Y3Mn2PaS6 (C2/m, No. 12) was studied in ML-r2SCAN, where its cohesive energy E_c equals 5.4 eV per atom.
Within ML-r2SCAN, Mn5V6In3Ru3W (R3m, No. 160) is found to have a cohesive energy E_c of 4.5 eV per atom.
Rb4Ba4TiNb2WO15(O2) (P1, No. 1) was studied in ML-r2SCAN, where its cohesive energy E_c equals 5.7 eV per atom.
Ba2Hg(BO3)2 (P3m1, No. 156) was studied in ML-r2SCAN, where its cohesive energy E_c equals 5.6 eV per atom.
Within ML-r2SCAN+rVV10, CaHg2SnGeTe4 (R3m, No. 160) is found to have a cohesive energy E_c of 2.8 eV per atom.
Within ML-r2SCAN, Ga4Cu8NiAu (P4mm, No. 99) is found to have a cohesive energy E_c of 3.7 eV per atom.
RhMo4Te3 (P63/mmc, No. 194) was studied in ML-r2SCAN, where its cohesive energy E_c equals 4.5 eV per atom.
Within ML-r2SCAN, K2Pa2O5F2 (I4/mmm) is found to have a cohesive energy E_c of 6.3 eV per atom.
Within ML-r2SCAN, ThTi7Sn5 (P63/mmc, No. 194) is found to have a cohesive energy E_c of 4.7 eV per atom.
MgTiZrN3 (Cmm2, No. 35) was studied in ML-r2SCAN, where its cohesive energy E_c equals 6.1 eV per atom.
Within ML-r2SCAN, Zr6MoNi5 (Cmmm) is found to have a cohesive energy E_c of 5.5 eV per atom.
Cr9AgTeSe4 (Pmmn) was studied in ML-r2SCAN, where its cohesive energy E_c equals 3.4 eV per atom.